# A fitted model's guesses for possibly hypothetical materials (not simulated directly)

1. melt-quenched amorphous SiScON (26.7 at.% Si, 12.6 at.% Sc, 37.7 at.% O and 23.1 at.% N): ML-HSE06 (remark: a learned potential made the glass) estimated electronic band gap taking tail states into account 4.18 eV
2. Cr1 Fe2 In1 O6 (Pna2_1, orthorhombic): ML-r²SCAN+U shear modulus μ 74 GPa
3. LiAlSe2 (I-42d): ML-r2SCAN bulk modulus B 40.7 GPa
4. magnesium hexafluorostannate (R-3, rhombohedral), calculated at 300 K: ML-r2SCAN isotopically pure lattice thermal conductivity 6.2 W/m·K
5. Bi4Si3O12 (I-43d), Bi and Si on each other's sites, charge: 0: ML-r2SCAN antisite pair formation energy (nearby sites) 3.11 eV
6. β-Al0.5In0.5GaO3/β-(Al0.25Ga0.75)2O3 on a (001) β-Ga2O3 substrate: an ML model of a dielectric-dependent hybrid+SOC (remark: this method failed a lab check) valence band lineup (β-Al0.5In0.5GaO3 measured from β-Al0.5Ga1.5O3) 0.20 eV
7. As2 Ba1 Mg2 (P-3m1, trigonal): ML-r²SCAN+rVV10 shear modulus μ 37.2 GPa
8. vanadium(V) fluoride (I4/m, tetragonal): ML-r²SCAN+rVV10 me* 11.2 m₀
9. Os1 Ra1 Sc2 (R-3m, rhombohedral), (01-12)-oriented surface: ML-RPBE DFT (RPBE) adsorption energy for N* -1.46 eV
10. Se2 Te4 W3 (P3m1, trigonal), W-on-Se antisite (W_Se): ML-HSE06 (remark: further charges may be stable) charge-state transition level (+1/0) referenced to the VBM 0.40 eV
11. iridium (Fm-3m, cubic), isolated Zn impurity: ML-r2SCAN solution energy relative to the elemental solute -0.20 eV
12. Co1 Cs3 F4 N1 O3 (Pnma, orthorhombic): ML-r²SCAN+U and HSE06 static εr 6.6